Calculated results with some random noise added

Crystal; Space group; System; Theory; Remark; Result
alpha-Al2O3; -; Mg_Al-Zr_Al complex; approximate HSE06; -; energy of the +1/0 transition below the conduction band bottom 7.39 eV
HfZrO4; Pc; W at a site normally held by Hf directly beside Ga substituting for Hf, an ordered alloy; approximate HSE06; "some electrons of Ga_Hf–W_Hf(-4) may be the host's own; some electrons of Ga_Hf–W_Hf(-7) may be the host's own; Ga_Hf–W_Hf(-7) may not be converged; the host may rearrange around Ga_Hf–W_Hf(-7); a level of Ga_Hf–W_Hf may be missing"; transition level below conduction band (-4/-7) 0.77 eV